# ML estimates for real and hypothetical materials (not first-principles results)

With ML-r2SCAN+rVV10 with HSE06 band edges, we obtain for Br on Se's site in ZrSe3 (P21/m) (in the growth that favours it most) (remark: further charges may be stable) a ΔHf (EF = E_VBM + Eg/2) of 0.61 eV.
Calculations on an interstitial hydrogen atom (Hᵢ) in As₂SeTe₂ (R3̄m, #166) with an ML model of the study of a defect (r2SCAN+rVV10, against HSE06's band edges) (remark: further charges may be stable) yield a ΔEf of the defect at midgap under optimal growth conditions for its formation of 1.51 eV.
Calculations on niobium replacing zirconium (NbZr) in N₆Sc₂Zr₃ (C2/m, #12) (in the growth that favours it most) with ML-r2SCAN with HSE06 band edges (remark: further charges may be stable) yield a ΔHf (EF = E_VBM + Eg/2) of -0.38 eV.
Calculations on a missing mercury atom (VHg) in HgTe₃ (C2, #5) (in the growth that favours it most) with ML-r2SCAN with HSE06 band edges (remark: further charges may be stable) yield a ΔHf (EF = E_VBM + Eg/2) of 0.37 eV.
Calculations on Co on Ca's site in Mg3CaNb2O9 (P-3m1) (in the growth that favours it most) with ML-r2SCAN with HSE06 band edges (remark: further charges may be stable) yield a ΔHf (EF = E_VBM + Eg/2) of 0.91 eV.
Calculations on antisite copper on the scandium sublattice (CuSc) in CuGeSc₃Se₇ (P6₃, #173) (in the growth that favours it most) with ML-r2SCAN+rVV10 with HSE06 band edges (remark: further charges may be stable) yield a ΔHf (EF = E_VBM + Eg/2) of 0.88 eV.
With an ML model of the study of a defect (r2SCAN, against HSE06's band edges, with one trapped carrier's self-interaction removed), we obtain for aluminum replacing antimony (AlSb) in GaMgSbSe (R3m, #160) (remark: further charges may be stable) a ΔEf of the defect at midgap under optimal growth conditions for its formation of 1.86 eV.
With ML-r2SCAN with HSE06 band edges, we obtain for a fluorine interstitial (Fᵢ) in AlF₃ (aluminum fluoride) (P6₃/m, #176) (in the growth that favours it most) (remark: further charges may be stable) a ΔHf (EF = E_VBM + Eg/2) of 1.80 eV.
Calculations on nitrogen replacing oxygen (NO) in CuInO₂ (copper indium oxide) (P6₃/mmc, #194) (in the growth that favours it most) with ML-r2SCAN with HSE06 band edges (remark: further charges may be stable) yield a ΔHf (EF = E_VBM + Eg/2) of 3.59 eV.
Calculations on Y on Sr's site in SrLaGa3O7 (Cmm2) (in the growth that favours it most) with ML-r2SCAN with HSE06 band edges (remark: further charges may be stable) yield a ΔHf (EF = E_VBM + Eg/2) of -0.37 eV.
Calculations on cobalt replacing boron (CoB) in B₄C (boron carbide) (Cm, #8) with an ML model of the study of a defect (r2SCAN, against HSE06's band edges) (remark: further charges may be stable) yield a ΔEf of the defect at midgap under optimal growth conditions for its formation of 2.48 eV.
With an ML model of the study of a defect (r2SCAN, against HSE06's band edges), we obtain for scandium replacing titanium (ScTi) in O₆SnTi₂ (P3̄1m, #162) (remark: further charges may be stable) a ΔEf of the defect at midgap under optimal growth conditions for its formation of 0.91 eV.